Properties predicted by machine learning for possibly hypothetical materials

ML-DFT-r2SCAN gives RuAs2 (Pnnm, No. 58) a largest phonon frequency in the Brillouin zone of 319 1/cm.
ML-r²SCAN+rVV10 with HSE06 band edges gives SrSn(001) (Cmcm)/Bi2Te2Se(0001) (R-3m) (remark: this method failed a lab check) a Schottky barrier Φ_p of 1.12 eV.